In place of calculations or measurements, all entries below give a machine-learned model's estimate of what the named method would yield. Some random noise has been added.

[ML-predicted r2SCAN+rVV10] The film-substrate work of separation (including relaxation, with the impurity remaining on the surface where it is more stable) for the interface between Zn(0001) and Li2O(110) (antifluorite structure) containing an amount of F equivalent to 0.35 ML (remark: this method failed a lab check: a work of adhesion's change between two substrates) is 1.56 J/m².
For reference, the ML-predicted HSE06 pair binding strength (energy by which the neutral pair lies below its separate neutral constituents) for the H interstitial and the Be-on-Ge substitution in adjacent positions in the SiGe (F-43m) lattice is about 1.9 eV.
Next is silicon with substitutional Bi on the Si site sitting right next to Pt occupying one Si site, where ML-predicted HSE06 puts the complex binding energy (sum of the two neutral formation energies minus that of the neutral pair) at about 1.0 eV.
We consider the Ta/Si(110) interface with the Te_Si substitutional defect (remark: an idealized interface), for which the ML-predicted r2SCAN minimum segregation energy (interface minus semiconductor interior, at the most favourable site) is -1.5 eV.
The ML-predicted HSE06 number for the defect-pair binding energy (all species neutral, positive for attraction) of an extra Cr atom between lattice sites in the first coordination shell of In at a site normally held by Si in SiGe (F-43m) is 1.4 eV.
The association energy (energy released on pairing, with all species neutral) that ML-predicted HSE06 assigns to H at an interstitial site and the Li_In substitutional defect on neighbouring sites in bixbyite In2O3 is about 2.9 eV.
What does ML-predicted HSE06 give for the pair binding energy (energy of the isolated neutral defects minus that of the neutral pair) of the C interstitial adjacent to the Br_O substitutional defect in Cu2O (Pn-3m)? 0.58 eV.
In the ML-predicted HSE06 description of a vacancy with one C and two S on neighbouring lattice sites in Ge (Fd-3m), the total binding energy (neutral cluster relative to all its separate neutral parts, positive if bound) is 4.6 eV.
ML-predicted r2SCAN | Te occupying one Si site in the interfacial region of Ti2N/Si(001) (remark: an idealized interface) | interface segregation energy (lowest-energy interface site minus semiconductor bulk site) | -2.5 eV
For the pair binding strength (energy by which the neutral pair lies below its separate neutral constituents) for the nearest-neighbour configuration of substitutional Sb on the Ga site and an interstitial Sc atom in Ga2O3 (C2/m), the ML-predicted HSE06 value is -0.35 eV.
With ML-predicted r2SCAN, the segregation energy (final minus initial energy as the dopant leaves the semiconductor interior for the best interface site) for interstitial Hf at the junction of ZrMo2 and Si(111) (remark: an idealized interface) is -2.4 eV.
